Provenance: each value below was estimated by a machine-learned model emulating the named method, and none was calculated or measured. Some random noise has been added.

The short answer is that the estimated r2SCAN work of separation (relaxed, with the impurity staying on whichever surface gives the lower energy) for a layer of Ni(111) on a substrate of fluorite-type BaF2(111) with 7.6 atoms of Zr per square nanometre sandwiched between them (remark: not checked against measurements) is 0.8 J/m2.
For Mo(110) bonded to NbB(111) (CrB structure) with S at a dose of 3.9e14 cm^-2 in between (remark: this method has passed no lab check, and failed one on pairs that react), the relaxed work of separation at the estimated r2SCAN+rVV10 level of theory is 2.4 J/m2.
The entry for the Sn(100)/litharge-type SnO(001) interface after the addition of 6.2 atoms of S per square nanometre (remark: not checked against measurements) records the estimated r2SCAN work of separation (relaxed separated slabs minus the joined interface, per unit area, with the impurity on its preferred side) as 0.1 J/m².
What does estimated r2SCAN give for the relaxed work of adhesion of the Pt(001)-on-LiCl(001) (rock salt structure) interface carrying B at 1/4 monolayer coverage (remark: not checked against measurements)? about 0.3 J/m2.
The entry for AgMg(110) deposited over an amount of H equivalent to 1 ML on Si-ended 312 MAX-type Ti3SiC2(0001) (remark: not checked against measurements) records the estimated r2SCAN relaxed work of adhesion as 0.3 J/m2.
